Output of a DFT surrogate:

We ran ML-r2SCAN meta-GGA on NiZnSn intermetallic (space group #216) and found that its resistivity at 300 K is 6.3 μΩ cm.
When a BiInO₃(100)/MgGeP₂(100) stack is calculated with ML-r²SCAN+rVV10 (remark: this method failed a lab check), the work of separation is 1.60 J/m².
We ran ML-r2SCAN meta-GGA on MnGa₂SeS₃(111) (space group #1) and found that its ionization potential is 5.98 eV.
When CaLa₅Te₆ (calcium lanthanum telluride) (space group #12) is calculated with ML-r²SCAN+rVV10, the predicted band gap is 0.00 eV.
When RuGe(100) grown on GdScO₃(001) is calculated with ML-r²SCAN+rVV10 with HSE06 band edges (remark: 4f levels left out), the valence offset (film less substrate) is 2.69 eV.
When MgHgTe2 (space group I-42d) is calculated with ML-r²SCAN and r²SCAN+rVV10, the static dielectric constant is 12.6.
When MgGa₃₁ intermetallic (space group #43) is calculated with ML-r2SCAN meta-GGA, the predicted band gap is 0.00 eV.
When Sc₂Y₂Si₁₁C₁₁O₆ (space group #156) is calculated with ML-DD-r²SCANH, the predicted band gap is 2.35 eV.